PbZr0.25Ti0.75O3/Sr0.5Pb0.5Hf0.5Ge0.5O3 on BaTiO3(001) | an ML model of a dielectric-dependent hybrid+SOC (remark: this method failed a lab check) | conduction band lineup (Sr0.5Pb0.5Hf0.5Ge0.5O3 measured from PbZr0.25Ti0.75O3) 1.58 eV
β-Al0.25In0.25Ga1.5O3/β-Al0.5In0.5GaO3 grown on β-Al1.25In0.25Ga0.5O3(010) | an ML model of a dielectric-dependent hybrid+SOC (remark: this method failed a lab check) | conduction band lineup (β-Al0.5In0.5GaO3 measured from β-Al0.25In0.25Ga1.5O3) -0.11 eV
La0.5Y0.5Al0.5In0.5O3/LaYO3 on BaTiO3(001) | an ML model of a dielectric-dependent hybrid+SOC (remark: this method failed a lab check) | conduction band lineup (LaYO3 measured from La0.5Y0.5Al0.5In0.5O3) 0.82 eV
Ba0.5Pb0.5Hf0.25Sn0.75O3/LaScO3 grown on LaScO3(001) | an ML model of a dielectric-dependent hybrid+SOC (remark: this method failed a lab check) | conduction band lineup (LaScO3 measured from Ba0.5Pb0.5Hf0.25Sn0.75O3) 1.89 eV
β-Al0.5In0.25Ga1.25O3/β-AlIn0.25Ga0.75O3 on β-Al0.5Ga1.5O3(−201) | an ML model of a dielectric-dependent hybrid+SOC (remark: this method failed a lab check) | conduction band lineup (β-AlIn0.25Ga0.75O3 measured from β-Al0.5In0.25Ga1.25O3) 0.37 eV
SrTiO3/Ba0.5Sr0.5Sn0.75Ge0.25O3 grown on Ca0.5Pb0.5SnO3(001) | an ML model of a dielectric-dependent hybrid+SOC (remark: this method failed a lab check) | conduction band lineup (Ba0.5Sr0.5Sn0.75Ge0.25O3 measured from SrTiO3) -0.77 eV
PbTi0.25Ge0.75O3/LaAl0.75Y0.25O3 grown on KNbO3(001) | an ML model of a dielectric-dependent hybrid+SOC (remark: this method failed a lab check) | conduction band lineup (LaAl0.75Y0.25O3 measured from PbTi0.25Ge0.75O3) 2.74 eV
SrSn0.25Ti0.75O3/AgTaO3 on PbSn0.5Ti0.5O3(001) | an ML model of a dielectric-dependent hybrid+SOC (remark: this method failed a lab check) | conduction band lineup (AgTaO3 measured from SrSn0.25Ti0.75O3) 0.10 eV
β-Al0.5In0.5GaO3/β-(Al0.125Ga0.875)2O3 grown on β-In0.5Ga1.5O3(001) | an ML model of a dielectric-dependent hybrid+SOC (remark: this method failed a lab check) | conduction band lineup (β-Al0.25Ga1.75O3 measured from β-Al0.5In0.5GaO3) 0.03 eV
LaScO3/PbHf0.25Sn0.75O3 on CaHf0.75Ge0.25O3(001) | an ML model of a dielectric-dependent hybrid+SOC (remark: this method failed a lab check) | conduction band lineup (PbHf0.25Sn0.75O3 measured from LaScO3) -2.31 eV
PbHfO3/Sr0.5Ca0.5HfO3 on Ba0.5Pb0.5Hf0.75Ti0.25O3(001) | an ML model of a dielectric-dependent hybrid+SOC (remark: this method failed a lab check) | conduction band lineup (Sr0.5Ca0.5HfO3 measured from PbHfO3) 1.86 eV
KTa0.5Sb0.5O3/SrZr0.75Sn0.25O3 grown on SrTiO3(001) | an ML model of a dielectric-dependent hybrid+SOC (remark: this method failed a lab check) | conduction band lineup (SrZr0.75Sn0.25O3 measured from KTa0.5Sb0.5O3) 1.20 eV
Ba0.5Pb0.5ZrO3/SrZrO3 grown on YLuO3(001) | an ML model of a dielectric-dependent hybrid+SOC (remark: this method failed a lab check) | conduction band lineup (SrZrO3 measured from Ba0.5Pb0.5ZrO3) 0.82 eV
Sr0.5Pb0.5Zr0.75Ti0.25O3/SrZrO3 grown on KTaO3(001) | an ML model of a dielectric-dependent hybrid+SOC (remark: this method failed a lab check) | conduction band lineup (SrZrO3 measured from Sr0.5Pb0.5Zr0.75Ti0.25O3) 1.00 eV
β-(Al0.75Ga0.25)2O3/β-Ga2O3 grown on β-Al1.5Ga0.5O3(010) | an ML model of a dielectric-dependent hybrid+SOC (remark: this method failed a lab check) | conduction band lineup (β-Ga2O3 measured from β-Al1.5Ga0.5O3) -1.61 eV
BiAlO3/Na0.5Ag0.5NbO3 grown on Ba0.5Sr0.5Sn0.25Ge0.75O3(001) | an ML model of a dielectric-dependent hybrid+SOC (remark: this method failed a lab check) | conduction band lineup (Na0.5Ag0.5NbO3 measured from BiAlO3) -0.20 eV
KTa0.25Nb0.75O3/LaAl0.5Sc0.5O3 grown on SrTiO3(001) | an ML model of a dielectric-dependent hybrid+SOC (remark: this method failed a lab check) | conduction band lineup (LaAl0.5Sc0.5O3 measured from KTa0.25Nb0.75O3) 3.37 eV
LaAlO3/YAlO3 grown on KTa0.5Sb0.5O3(001) | an ML model of a dielectric-dependent hybrid+SOC (remark: this method failed a lab check) | conduction band lineup (YAlO3 measured from LaAlO3) 1.28 eV
β-AlIn0.25Ga0.75O3/β-(In0.125Ga0.875)2O3 grown on β-Al1.25In0.5Ga0.25O3(−201) | an ML model of a dielectric-dependent hybrid+SOC (remark: this method failed a lab check) | conduction band lineup (β-In0.25Ga1.75O3 measured from β-AlIn0.25Ga0.75O3) -0.63 eV
β-Al0.25In0.25Ga1.5O3/β-Al0.75In0.5Ga0.75O3 grown on β-Al0.25Ga1.75O3(010) | an ML model of a dielectric-dependent hybrid+SOC (remark: this method failed a lab check) | conduction band lineup (β-Al0.75In0.5Ga0.75O3 measured from β-Al0.25In0.25Ga1.5O3) -0.05 eV
NaTa0.5Sb0.5O3/Y0.5Bi0.5ScO3 grown on LaAl0.75Ga0.25O3(001) | an ML model of a dielectric-dependent hybrid+SOC (remark: this method failed a lab check) | conduction band lineup (Y0.5Bi0.5ScO3 measured from NaTa0.5Sb0.5O3) 0.25 eV
YInO3/LaScO3 grown on PrScO3(001) | an ML model of a dielectric-dependent hybrid+SOC (remark: this method failed a lab check) | conduction band lineup (LaScO3 measured from YInO3) 1.23 eV
BaSnO3/LaScO3 grown on K0.5Ag0.5NbO3(001) | an ML model of a dielectric-dependent hybrid+SOC (remark: this method failed a lab check) | conduction band lineup (LaScO3 measured from BaSnO3) 3.29 eV
YScO3/Sr0.5Pb0.5TiO3 grown on SrTiO3(001) | an ML model of a dielectric-dependent hybrid+SOC (remark: this method failed a lab check) | conduction band lineup (Sr0.5Pb0.5TiO3 measured from YScO3) -3.21 eV
BaTiO3/Sr0.5Ca0.5SnO3 grown on CaZrO3(001) | an ML model of a dielectric-dependent hybrid+SOC (remark: this method failed a lab check) | conduction band lineup (Sr0.5Ca0.5SnO3 measured from BaTiO3) 0.40 eV
AgNbO3/SrHf0.25Sn0.75O3 on K0.5Ag0.5NbO3(001) | an ML model of a dielectric-dependent hybrid+SOC (remark: this method failed a lab check) | conduction band lineup (SrHf0.25Sn0.75O3 measured from AgNbO3) 1.94 eV
β-Al0.25In0.5Ga1.25O3/β-AlIn0.5Ga0.5O3 grown on β-Ga2O3(010) | an ML model of a dielectric-dependent hybrid+SOC (remark: this method failed a lab check) | conduction band lineup (β-AlIn0.5Ga0.5O3 measured from β-Al0.25In0.5Ga1.25O3) 0.35 eV
K0.5Ag0.5NbO3/Ba0.5Pb0.5Sn0.25Ti0.75O3 grown on LaScO3(001) | an ML model of a dielectric-dependent hybrid+SOC (remark: this method failed a lab check) | conduction band lineup (Ba0.5Pb0.5Sn0.25Ti0.75O3 measured from K0.5Ag0.5NbO3) 0.31 eV
β-(In0.25Ga0.75)2O3/β-(Al0.125Ga0.875)2O3 grown on β-Al0.75Ga1.25O3(−201) | an ML model of a dielectric-dependent hybrid+SOC (remark: this method failed a lab check) | conduction band lineup (β-Al0.25Ga1.75O3 measured from β-In0.5Ga1.5O3) 0.44 eV
β-AlIn0.5Ga0.5O3/β-Al0.5In0.25Ga1.25O3 on β-Al0.5In0.5GaO3(001) | an ML model of a dielectric-dependent hybrid+SOC (remark: this method failed a lab check) | conduction band lineup (β-Al0.5In0.25Ga1.25O3 measured from β-AlIn0.5Ga0.5O3) -0.01 eV
SrSn0.5Ti0.5O3/CaHf0.5Sn0.5O3 grown on GdScO3(001) | an ML model of a dielectric-dependent hybrid+SOC (remark: this method failed a lab check) | conduction band lineup (CaHf0.5Sn0.5O3 measured from SrSn0.5Ti0.5O3) 1.30 eV
SrZrO3/Sr0.5Pb0.5ZrO3 grown on La0.5Bi0.5In0.5Lu0.5O3(001) | an ML model of a dielectric-dependent hybrid+SOC (remark: this method failed a lab check) | conduction band lineup (Sr0.5Pb0.5ZrO3 measured from SrZrO3) -0.34 eV